Y3Ga3Ge2Si (P2221)
functional: ML-DFT (r2SCAN)
K0: 79 GPa

C₈H₁₂Sn₂O₈P₂ (P4/mmm)
functional: ML-r²SCAN+rVV10
predicted band gap: 3.49 eV

Ba₂ZnSb₂(010) (Ibam) on top of ZnAs(010) (Pbca)
functional: ML-r²SCAN+rVV10 with HSE06 band edges
VBM of Ba₂ZnSb₂ relative to ZnAs: 0.30 eV

Pt₃Zn₇Al₄Mg₂ (R3̄m)
functional: ML-DFT (r2SCAN)
shear modulus G: 53 GPa

Ca2PtZn3 (P-31m)
functional: ML-DFT (r2SCAN)
shear modulus G: 25.1 GPa

Al₂CuNa₂ (R3̄m)
functional: ML-DFT (r2SCAN)
predicted band gap: 0.00 eV

Na2RbAs (P63/mmc)
functional: ML-r²SCAN+rVV10
predicted band gap: 0.53 eV

ErGe₂Ga₂ (P4/nmm)
functional: ML-DFT (r2SCAN)
shear modulus G: 19.2 GPa